Estimates from a network trained on simulations for materials that may not exist (not first-principles results).

According to ML-r²SCAN, iron in tantalum at 500 K has a GB segregation free energy of -0.9 eV. At the ML-r²SCAN level, Te in Pt at 500 K shows a GB segregation free energy of -0.8 eV. According to ML-r²SCAN, germanium in copper at 900 K has a GB segregation free energy of -0.4 eV. At the ML-r²SCAN level, gold in tantalum at 900 K shows a GB segregation free energy of -0.5 eV. According to ML-r²SCAN, platinum in titanium at 400 K has a GB segregation free energy of -0.4 eV. At the ML-r²SCAN level, F in Au at 450 K shows a GB segregation free energy of -0.5 eV. According to ML-r²SCAN, fluorine in gold at 500 K has a GB segregation free energy of -0.5 eV. At the ML-r²SCAN level, iron in cobalt at 500 K shows a GB segregation free energy of -0.2 eV. At the ML-r²SCAN level, N in Pd at 550 K shows a GB segregation free energy of -0.4 eV. According to ML-r²SCAN, chlorine in aluminum at 700 K has a GB segregation free energy of -1.4 eV. At the ML-r²SCAN level, Sc in Ni at 600 K shows a GB segregation free energy of -0.9 eV. At the ML-r²SCAN level, Se in Mo at 550 K shows a GB segregation free energy of -1.5 eV. At the ML-r²SCAN level, La solute in hcp Co at 550 K shows a GB segregation free energy of -1.8 eV. According to ML-r²SCAN, Ca in hcp Co at 500 K has a GB segregation free energy of -1.4 eV. At the ML-r²SCAN level, mercury in platinum at 400 K shows a GB segregation free energy of -0.4 eV. According to ML-r²SCAN, strontium in copper at 450 K has a GB segregation free energy of -2.0 eV. At the ML-r²SCAN level, iodine in nickel at 850 K shows a GB segregation free energy of -1.3 eV. According to ML-r²SCAN, Br solute in hcp Co at 800 K has a GB segregation free energy of -1.1 eV. At the ML-r²SCAN level, gold in aluminum at 400 K shows a GB segregation free energy of -0.5 eV. At the ML-r²SCAN level, sodium in titanium at 750 K shows a GB segregation free energy of -0.3 eV. According to ML-r²SCAN, Nb in Ni at 850 K has a GB segregation free energy of -0.6 eV. According to ML-r²SCAN, F in Al at 700 K has a GB segregation free energy of -0.7 eV. At the ML-r²SCAN level, V in Pt at 600 K shows a GB segregation free energy of 0.0 eV. At the ML-r²SCAN level, fluorine in silver at 800 K shows a GB segregation free energy of -0.6 eV. At the ML-r²SCAN level, chromium in rhodium at 550 K shows a GB segregation free energy of -0.1 eV. According to ML-r²SCAN, sodium in rhodium at 900 K has a GB segregation free energy of -0.7 eV. According to ML-r²SCAN, manganese in molybdenum at 850 K has a GB segregation free energy of -0.4 eV. According to ML-r²SCAN, magnesium in platinum at 550 K has a GB segregation free energy of 0.0 eV. According to ML-r²SCAN, boron in nickel at 900 K has a GB segregation free energy of -1.6 eV. At the ML-r²SCAN level, iodine in tantalum at 900 K shows a GB segregation free energy of -1.2 eV. At the ML-r²SCAN level, ruthenium in aluminum at 500 K shows a GB segregation free energy of -0.5 eV. According to ML-r²SCAN, germanium in tungsten at 800 K has a GB segregation free energy of -1.5 eV.